Estimates, from a fitted model

For each compound: ML-estimated Debye temperature [kelvins]; ML-estimated formation enthalpy [eV/atom]; ML-estimated elastic modulus [GPa]; ML-estimated polycrystalline bulk modulus [GPa]
ZrGePd2 225, -0.83, 100, 145
MnSi0.5Au0.5 272, -0.22, 130, 128
SrPt0.9Al0.1Bi2 161, -0.68, 59, 64
Ba2Sb 160, -1.02, 40, 28.0
Co5SnY5 276, -0.36, 90, 77
Ba0.36Ca0.64TiGeO5 467, -2.89, 140, 103
AlCo2Li 505, -0.21, 180, 130
La4PdSb 172, -0.81, 53, 49.4